Estimates from a network trained on simulations.

Na7Y7U7Cd4Te31S [P-1] | ML-r²SCAN+rVV10 | m*_DOS (electrons): 4.1 m0
MgBa2AsP [P4/ncc] | ML-r²SCAN+rVV10 | m_e* along c: 0.57 m0
ZrNiO3 [R3c] | ML-r²SCAN+U and HSE06 | ε_ionic: 13.1
W4MnLi4O15 [I-42d] | ML-r²SCAN+U | energy offset ΔE to the next same-spin valence band: 0.023 eV
Sr3Fe2O6 [I4/mmm] | ML-DFT-HSE06 | index of refraction: 2.05
IrRhLa2N2 [Pmmm] | ML-DFT-r2SCAN | T_D: 318 K
SrMnOSe [Cmc21] | ML-DFT-r2SCAN | bandwidth of the spin-wave dispersion: 52 meV
In(101)/VN(110) interface | ML-r²SCAN+rVV10 | separation between the metal and substrate slabs: 2.19 Å
CrKr2F10 [R-3m] | ML-DFT-r2SCAN | energy difference from the first conduction band to the next with the same spin: 0.03 eV
Dy5Hf18Te4Rh7 [I222] | ML-r²SCAN+rVV10 | Young's modulus (Y): 134 GPa
Al4ZnIr [I4/mcm] | ML-DFT-r2SCAN | reflectance (λ = 550 nm): 46.0 %
Au3La5 [I4/mcm] | ML-DFT-r2SCAN | imaginary part of the interband dielectric function at 5 eV: 6.34